Machine-learning estimates, not calculations

Calculations on P_i diffusion in tungsten disulphide (space group P6_3/mmc) (bulk 2H, q = -1) with surrogate r²SCAN yield a migration barrier of 1.04 eV.
Calculations on Ta migration by the interstitial mechanism in GaP (space group F-43m) (zinc-blende, charge +3) with ML-predicted HSE06 yield a migration barrier of 1.79 eV.
With surrogate HSE06, we obtain for Ca migration by the interstitial mechanism in YF3 (space group Pnma) (orthorhombic, charge +2) a migration barrier of 1.53 eV.
With ML-r²SCAN, we obtain for vacancy-mediated ruthenium diffusion on the carbon sublattice in silicon carbide (space group P6_3mc) (4H, q = -2) a migration barrier of 4.14 eV.
Calculations on Lu_i diffusion in gallia (space group C2/m) (β-phase, q = +3) with ML-predicted r²SCAN yield a migration barrier of 1.28 eV.
With ML-r²SCAN, we obtain for Ge_i diffusion in stannic oxide (space group P4_2/mnm) (rutile, q = +2) a migration barrier of 0.97 eV.
With ML-predicted r²SCAN, we obtain for F migration by the interstitial mechanism in ZnO (space group P63mc) (wurtzite, charge +1) a migration barrier of 1.24 eV.
Calculations on La migration by the interstitial mechanism in ZrSiO4 (space group I41/amd) (zircon-type, charge +3) with ML-estimated r²SCAN yield a migration barrier of 1.41 eV.
Calculations on Se_i diffusion in disilicon dinitride oxide (space group Cmc2_1) (orthorhombic, q = +1) with ML-HSE06 yield a migration barrier of 0.72 eV.
With ML-HSE06, we obtain for Ag migration by the interstitial mechanism in Cu2O (space group Pn-3m) (cuprite, charge +1) a migration barrier of 0.41 eV.
Calculations on Ru_i diffusion in aluminium oxide (space group C2/m) (θ-phase, q = 0) with ML-predicted r²SCAN yield a migration barrier of 0.65 eV.
Calculations on vacancy-mediated nickel diffusion on the aluminum sublattice in aluminum arsenide (q = -2) with estimated r²SCAN yield a migration barrier of 2.01 eV.